Surrogate-model predictions for real and hypothetical materials (not calculations):

With ML-r²SCAN+rVV10, we obtain for TbTiAg13Sb3 in C2/m a transverse sound speed of 1.63 km/s.
Calculations on Sr8Mg3Zn20Pt in F-43m with ML-DFT-r2SCAN yield a transverse sound speed of 2.06 km/s.
Calculations on Mg5Si4Zn4 in I4/m with ML-DFT-r2SCAN yield a transverse sound speed of 3.00 km/s.
Calculations on Ta2RhTe6 in C2/m with ML-r²SCAN+rVV10 yield a transverse sound speed of 1.52 km/s.